Predictions of a model fitted to DFT for real and hypothetical materials.

[ML-r²SCAN+rVV10] AgCuCaSnTe4 [I-4]: elastic constant (C33) = 39 GPa
[ML-r2SCAN meta-GGA] Ti3Zn2Al4 [C2/m]: reflectance (450 nm) = 43 %
[ML-r2SCAN meta-GGA] Ca8TeAu4Se3N4 [R3]: estimated band gap with spin-orbit coupling = 1.3 eV
[ML-r²SCAN+rVV10 and r²SCAN] Nd2SnS4 [I-42d]: largest clamped film e31f = 1.2 C/m²